Rough figures, taken from calculations and perturbed at random

With approximate HSE06, we obtain for a nearest-neighbor pair of a H atom at an interstitial site and a H interstitial in cubic BN a binding energy with pair and constituents neutral of 3.25 eV. Calculations on B on Si's site next to F on O's site in α-quartz SiO2 with approximate HSE06 yield a fixed-charge binding energy for B_Si(-1) + F_O(+1) → B_Si–F_O(0) of 2.98 eV. Calculations on an extra H atom between lattice sites in the first coordination shell of Sc occupying one Zr site in monoclinic ZrO2 with approximate HSE06 yield a binding energy (Fermi level at the conduction band's bottom) of 0.15 eV. With approximate HSE06, we obtain for Sc substituting for Hf directly beside Ta occupying one Hf site in polar orthorhombic HfO2 a pair binding energy at total charge +1 of -0.09 eV. Calculations on substitutional calcium on the yttrium sublattice paired with substitutional germanium on the yttrium sublattice in bixbyite Y2O3 with approximate HSE06 yield a pair binding energy (Ca_Y(0) + Ge_Y(+1) → Ca_Y–Ge_Y(+1)) of 0.87 eV. Calculations on a V_As vacancy beside Te substituting for As in zinc-blende GaAs with approximate HSE06 (remark: Te_As–v_As can rearrange into a lower defect; v_As can rearrange into a lower defect) yield a binding energy for Te_As(+1) + v_As(+1) → Te_As–v_As(+2) of 0.24 eV. With approximate HSE06, we obtain for the La-on-Hf substitution and the Ga-on-Hf substitution on neighbouring sites in Hf0.5Zr0.5O2 in hafnia's polar orthorhombic form, with Hf and Zr in alternate (001) planes (remark: the host may rearrange around Ga_Hf–La_Hf(+1); a lower state of Ga_Hf–La_Hf(+1) may be missing; the host may rearrange around La_Hf(+1)) a defect-pair binding energy for Ga_Hf(0) + La_Hf(+1) → Ga_Hf–La_Hf(+1) of 1.5 eV. Calculations on the first-neighbour pair formed by H at an interstitial site and a single H interstitial in cuprite Cu2O with approximate HSE06 yield a binding energy at E_F = the valence band's top of 0.1 eV. With approximate HSE06, we obtain for the strontium vacancy beside lanthanum in place of one strontium atom in tetragonal SrTiO3 (remark: sensitive to the host's soft mode; the perfect host can distort, which the reference lacks; La_Sr–v_Sr(+1) has rearranged away from the named sites; the host may rearrange around La_Sr–v_Sr(+1); the host may rearrange around v_Sr(0)) a binding energy (positive if they attract) (Fermi level at the host's own trapped hole's level) of 0.3 eV. With approximate HSE06, we obtain for the Pt_Si-Sb_Si pair in diamond cubic Si (Fd-3m) a binding energy (positive if they attract) (Pt_Si(-1) + Sb_Si(+1) → Pt_Si–Sb_Si(0)) of 0.64 eV. With approximate HSE06, we obtain for S substituting for C and the Ge-on-Si substitution on neighbouring sites in 4H-SiC a binding energy at E_F = the conduction band's bottom of -0.14 eV. With approximate HSE06, we obtain for the nearest-neighbour pair of Cd on the Ga sublattice and a single Mn atom replacing Ga in hexagonal GaN a binding energy evaluated at mid-gap of 0.46 eV. Calculations on one Zr atom in place of a host Al atom adjacent to substitutional Hf on the Al site in α-Al2O3 with approximate HSE06 yield a complex binding energy, Hf_Al(+1) + Zr_Al(0) → Hf_Al–Zr_Al(+1) of 0.86 eV. With approximate HSE06, we obtain for substitutional Na on the Mg sublattice beside substitutional N on the O sublattice in rock-salt MgO (remark: N_O–Na_Mg(+4) may not be converged; N_O(+4) may not be converged) an energy lowering upon pairing, N_O(+4) + Na_Mg(0) → N_O–Na_Mg(+4) of 1.74 eV. With approximate HSE06, we obtain for interstitial F with an extra H atom between lattice sites as its nearest neighbour in bixbyite In2O3 (remark: F_i(+1) can rearrange into a lower defect; F_i can rearrange into a lower defect) a pair binding energy for a Fermi level at the host's own trapped hole's level of 0 eV. Calculations on a vacant oxygen site beside an oxygen vacancy in hexagonal La2O3 with approximate HSE06 yield a binding energy of the pair in charge state -2 of -0.1 eV. Calculations on aluminum substituting for titanium paired with a F_O substitution in rutile TiO2 with approximate HSE06 (remark: sensitive to the host's soft mode) yield a binding energy when E_F lies at mid-gap of 0.11 eV. Calculations on N replacing a S atom next to a V_Mo vacancy in 2H-MoS2 (P63/mmc) with approximate HSE06 (remark: the host may rearrange around N_S–v_Mo(-3); N_S–v_Mo(-3) may not be converged; N_S–v_Mo can rearrange into a lower defect; v_Mo(-3) may not be converged) yield a complex binding energy with E_F at the conduction band's bottom of -0.35 eV. With approximate HSE06, we obtain for the F_O-V_O pair in orthorhombic Si2N2O a pair binding energy (F_O(-1) + v_O(0) → F_O–v_O(-1)) of 0.36 eV. With approximate HSE06, we obtain for the nearest-neighbour configuration of the F-on-O substitution and the Sn_Ga substitutional defect in monoclinic Ga2O3 a neutral-state association energy of 0.29 eV. Calculations on a nearest-neighbor pair of Si at an Al site and O on the N site in wurtzite AlN (P63mc) with approximate HSE06 yield a defect-pair binding energy for O_N(+1) + Si_Al(+1) → O_N–Si_Al(+2) of -1.11 eV. With approximate HSE06, we obtain for the Ge vacancy and a single Ge vacancy on neighbouring sites in SiGe, ordered as zinc blende (the real alloy is random) (remark: v_Ge–v_Ge(-2) can rearrange into a lower defect; a lower state of v_Ge–v_Ge(-2) may be missing; v_Ge(-3) can rearrange into a lower defect) an equilibrium binding energy at the conduction band's bottom of 0.9 eV.